Rough figures, taken from calculations and perturbed at random.

The metastable E_c − ε(0/-) for the gallium–yttrium complex (Ga_{Al}–Y_{Al}) in corundum (Al2O3), according to approximate DFT-HSE06, is 0.2 eV.
The value we adopt for the approximate DFT-HSE06 metastable E_c − ε(0/-) of the lanthanum–yttrium complex (La_{Zr}–Y_{Hf}) in ordered Hf0.5Zr0.5O2 (Pc, monoclinic, atomically ordered alloy) is 3.7 eV.
Approximate DFT-HSE06 | Al on Zr's site next to Al on Zr's site in monoclinic ZrO2 (P21/c) | metastable E_c − ε(0/-) | about 2.31 eV
The approximate DFT-HSE06 metastable E_c − ε(4+/3+) for the carbon–gallium complex (C_{O}–Ga_{Zr}) in monoclinic O2Zr is about 3.9 eV.
If you need the metastable donor ionization energy (+/0) for the lanthanum–hydrogen complex (La_{Zr}–H_{i}) in O4SiZr (I4_1/amd, tetragonal), approximate DFT-HSE06 gives 6.5 eV.
Modelling the vacancy–hydrogen complex (V_{Ti}–H_{i}) in tetragonal O3SrTi (I4/mcm, tetragonal) (remark: sensitive to the host's soft mode; the perfect host can distort, which the reference lacks) with approximate DFT-HSE06, one finds that the metastable E_c − ε(-/2-) is about 2.20 eV.
In the case of hydrogen at an interstitial site (H_{i}) in fluorite CaF2, the metastable E_c − ε(0/-) from approximate DFT-HSE06 is 4.22 eV.
In this work, the metastable donor ionization energy (+/0) for Hf on In's site next to a vacancy of In in bixbyite In2O3 (Ia-3) (remark: the host may rearrange around Hf_In–v_In(+1)) at the approximate DFT-HSE06 level is about 0.54 eV.
Modelling the oxygen–oxygen complex (O_{i}–O_{i}) in beta-Ga2O3 (C2/m, monoclinic) with approximate DFT-HSE06, one finds that the metastable E_c − ε(0/-) is 0.68 eV.
